Machine-learning estimates, not calculations

Compound	Method	Work of separation per unit area [J/m2]
tetragonal CuAl2(101) grown on hexagonal Mg(10-10)	ML-predicted r2SCAN+rVV10	1.76